# Estimates from a network trained on simulations for possibly hypothetical materials

[ML-r2SCAN+D3] melt-quenched amorphous Ge23Sb13Se64 (remark: a learned potential made the glass): estimated energy gap excluding band tails = 1.72 eV
[ML-HSE06 hybrid DFT] melt-quenched amorphous Ge0.52Y0.38Ti0.1O1.455N0.237 (remark: a learned potential made the glass): estimated electronic gap counting tail states = 3.97 eV
[ML-HSE06 hybrid DFT] melt-quenched amorphous Ga18Te36Se46 (remark: a learned potential made the glass): estimated energy gap excluding band tails = 1.48 eV
[ML-r2SCAN meta-GGA] melt-quenched amorphous Si0.65Sr0.35O0.967N0.455 (remark: a learned potential made the glass): estimated electronic gap counting tail states = 3.29 eV
[ML-r2SCAN+D3] melt-quenched amorphous As19Te32Se49 (remark: a learned potential made the glass): estimated energy gap excluding band tails = 1.21 eV
[ML-HSE06 hybrid DFT] amorphous La51Ta25Si24 oxynitride with 12% N (remark: a learned potential made the glass): estimated electronic gap counting tail states = 4.49 eV
[ML-HSE06 hybrid DFT] amorphous Ti64As36 oxide (remark: a learned potential made the glass): estimated electronic gap counting tail states = 4.04 eV
[ML-HSE06 hybrid DFT] melt-quenched amorphous (SiO2)0.8(TiO2)0.2 (remark: a learned potential made the glass): estimated electronic gap counting tail states = 5.13 eV
[ML-HSE06 hybrid DFT] melt-quenched amorphous Si0.67Mg0.33O0.835N0.557 (remark: a learned potential made the glass): estimated electronic gap counting tail states = 4.23 eV
[ML-HSE06 hybrid DFT] melt-quenched amorphous (La2O3)0.347(Al2O3)0.306(TiO2)0.347 (remark: a learned potential made the glass): estimated electronic gap counting tail states = 4.90 eV
[ML-HSE06 hybrid DFT] amorphous Sb61Mg22Ti17 oxide (remark: a learned potential made the glass): estimated electronic gap counting tail states = 3.85 eV
[ML-r2SCAN meta-GGA] melt-quenched amorphous Si0.88Mg0.12O1.586N0.196 (remark: a learned potential made the glass): estimated electronic gap counting tail states = 4.05 eV